Estimates, from a fitted model

ML-estimated bulk modulus [GPa]:
Cl3OAs, 9.3
SrS3O10, 29.5
ZnFe, 119
CeY3Ho9ScO21, 151
Rb2PdSe2, 31.1
RuSi2, 199
Dy3Nb3V2Se2O21, 90
Sc9Al4TlO20, 165
ordered Na0.5K0.5F, 38.6
LaCBrO3, 73
Y7Te, 45.3
K3Se, 10.9
Te0.75Se0.25I2, 12.5
SrPbS3, 45.3
ZrSb, 95
MnRu2O4, 179